ML-r2SCAN+rVV10 predicts that In2 Mg1 N4 Sn1 (Pc) has an average electron effective mass of 0.127 m_e.